# Estimates from a network trained on simulations for possibly hypothetical materials (not simulated directly)

a Ni3Pt/HfO2 stack, interfacial oxygen 7 nm⁻² was studied in ML-r²SCAN (remark: a learned potential made the glass; this method failed a lab check), where its gate electrode EWF equals 5.75 eV.
Ru2CoFe3Si4 (P-4m2) was studied in ML-r²SCAN, where its ΔEf equals -0.40 eV atom⁻¹.
monolayer arsenene on Mg(0001) was studied in ML-r2SCAN+rVV10, where its unrelaxed W_sep equals 0.47 J/m2.
a Pd4Se (100) contact on Cu2ZnGeSe4 (001) was studied in ML-r2SCAN+rVV10 with HSE06 band edges (remark: this method failed a lab check), where its electron injection barrier equals 0.23 eV.